Estimated by a model fitted to DFT

ML-predicted r2SCAN run on Nb, Se on the Nb site paired with a Nb vacancy, bcc finished: activation energy for migration = 1.17 eV
estimated r2SCAN run on rock-salt TiC, Ba_C bound to a nearest-neighbour C vacancy finished: migration barrier = 5.06 eV